Surrogate-model predictions for known or invented materials:

Q: What does ML-r2SCAN+rVV10 give for PdTa2O7 in Pnna?
A: The ΔE$_f$ is -2.30 eV per atom.

Task: estimate the ML-PBEsol result for monoclinic HfPdPuZn$_3$ (001) in P2/m.
Answer: work function φ 3.85 eV

Task: estimate the ML-r2SCAN result for melt-quenched amorphous TeSnZnO$_x$ (Te:Sn:Zn = 45:42:13) (remark: a learned potential made the glass).
Answer: zero-frequency dielectric constant 15.9

Q: What does an ML model of a dielectric-dependent hybrid with spin–orbit coupling give for the interface of YInO$_3$ with Pb$_{0.5}$Ca$_{0.5}$HfO$_3$, strained to BaHf$_{0.5}$Sn$_{0.5}$O$_3$ (001) (remark: this method failed a lab check)?
A: The ΔE$_v$ (YInO$_3$ relative to Ca$_{0.5}$Pb$_{0.5}$HfO$_3$) is -0.75 eV.

Q: What does ML-r2SCAN+U and HSE06 give for rhombohedral Ba$_2$CuO$_6$Te in R3?
A: The electronic part of the relative permittivity (ε$_{el}$) is 4.00.

Q: What does an ML model of a dielectric-dependent hybrid with spin–orbit coupling give for the interface of AgSbO$_3$ with KNbO$_3$, strained to K$_{0.5}$Ag$_{0.5}$TaO$_3$ (001) (remark: this method failed a lab check)?
A: The ΔE$_c$ (KNbO$_3$ relative to AgSbO$_3$) is 1.41 eV.

Q: What does ML-r2SCAN+rVV10 give for tetragonal O$_4$PbRa$_2$ (102) in I4/mmm?
A: The valence band maximum below the vacuum level is 4.25 eV.

Task: estimate the ML-r2SCAN+rVV10 result for the TiAl (101)/rock salt-structured BaO (001) interface (remark: this method failed a lab check).
Answer: separation work 1.20 J/m^2

Q: What does ML-RPBE give for the (0001) surface of PdNi2Zr in R-3m?
A: The E$_{ad}$ of N using RPBE is -0.09 eV.

Task: estimate the ML-r2SCAN+rVV10 result for orthorhombic CaMgSe$_2$ in Pmn2$_1$ (300 K).
Answer: phonon thermal conductivity of the isotopically pure crystal 6.8 W/mK

Task: estimate the ML-HSE06 result for orthorhombic C$_5$H$_9$N$_2$O$_8$Sm (110) in C222$_1$ (from the bulk band edges) (remark: 4f levels left out).
Answer: valence band maximum below the vacuum level 7.86 eV

Q: What does ML-HSEsol give for BaAuScS3 in P21/m?
A: The static dielectric constant κ is 16.4.

Q: What does ML-r2SCAN give for a neutral Cu-site vacancy (VCu) in hexagonal B$_{16}$C$_4$Cu$_4$La$_2$Ni in P$\bar{6}$m2 (Cu-rich conditions)?
A: The ΔE$_f$ is 0.69 eV.

Q: What does ML-r2SCAN+rVV10 give for melt-quenched amorphous Si–Te–Se (34 at.% Si, 42 at.% Te and 24 at.% Se) (remark: a learned potential made the glass)?
A: The material density is 3.95 g/cm^3.

Q: What does ML-r2SCAN give for rhombohedral CaO$_{12}$W$_6$ (10$\bar{1}$1) in R$\bar{3}$?
A: The valence band maximum below the vacuum level is 5.17 eV.

Task: estimate the ML-r2SCAN result for the In–Ru antisite pair in hexagonal In$_3$RuSc$_2$ in P6$_3$/mmc (charge: 0).
Answer: site-exchange energy for two neighboring atoms 1.01 eV

Q: What does ML-r2SCAN+rVV10 with HSE06 band edges give for R-3c LaAlO3(01-12) on I-4 Cu2ZnSnS4(001), fit 2?
A: The ΔE$_v$ (LaAlO$_3$ relative to Cu$_2$ZnSnS$_4$) is -1.93 eV.

Task: estimate the ML-r2SCAN result for monoclinic HfNbSi$_2$Zn in C2/m.
Answer: bulk modulus 157 GPa

Task: estimate the ML-r2SCAN result for Mo-doped Ru at 500 K.
Answer: ΔG$_{seg}$ at grain boundaries -0.16 eV

Task: estimate the ML-r2SCAN result for orthorhombic C$_3$Cd$_3$O$_{20}$Zr$_6$ in C222$_1$.
Answer: r2SCAN high-frequency relative permittivity 4.27

Task: estimate the ML-r2SCAN result for CuAg8Pd8Au in Cm.
Answer: plasma frequency 5.43 eV

Q: What does ML-r2SCAN give for melt-quenched amorphous NbTeO$_x$ (Nb:Te = 77:23) (remark: a learned potential made the glass)?
A: The zero-frequency dielectric constant is 25.4.

Q: What does ML-r2SCAN+rVV10 give for triclinic C$_{18}$H$_{17}$F$_3$N$_2$ in P$\bar{1}$?
A: The m$_h$ is 11.6 m_e.

Task: estimate the ML-r2SCAN result for tetragonal As$_3$Ir$_4$La$_2$Zn in P$\bar{4}$m2.
Answer: predicted E$_g$ 0.00 eV

Q: What does ML-r2SCAN+rVV10 with HSE06 band edges give for LaTe (100) on InGaZnO$_4$ (11$\bar{2}$0) (remark: this method failed a lab check)?
A: The electron Schottky barrier is -0.25 eV.

Q: What does ML-r2SCAN+rVV10 with HSE06 band edges give for Cu(001) on CaTiO3(100) (orthorhombic perovskite structure)?
A: The electron Schottky barrier is 0.18 eV.

Q: What does ML-r2SCAN+rVV10 give for monoclinic ordered Sr$_2$AgTe$_{0.75}$Se$_{0.25}$As in P2$_1$/c?
A: The ΔE$_f$ is -1.35 eV per atom.

Task: estimate the ML-r2SCAN result for cubic AcNiO$_3$ (100) in Pm$\bar{3}$m.
Answer: F adsorption energy (r2SCAN) -0.24 eV

Task: estimate the ML-HSE06 result for monoclinic CeRb$_2$S$_6$Y$_2$ in C2/m.
Answer: predicted E$_g$ 2.55 eV

Task: estimate the ML model of a dielectric-dependent hybrid with spin–orbit coupling result for the interface of PbHfO$_3$ with LaGaO$_3$, strained to Ba$_{0.5}$Sr$_{0.5}$Hf$_{0.5}$Sn$_{0.5}$O$_3$ (001) (remark: this method failed a lab check).
Answer: ΔE$_c$ (LaGaO$_3$ relative to PbHfO$_3$) 0.98 eV

Q: What does ML-r2SCAN give for rhombohedral La$_5$Mg$_3$N$_7$ in R3m?
A: The bulk modulus is 111 GPa.

Task: estimate the ML-r2SCAN with HSE06 band edges result for NbC on GaN(0001) (remark: this method failed a lab check).
Answer: electron Schottky barrier 1.14 eV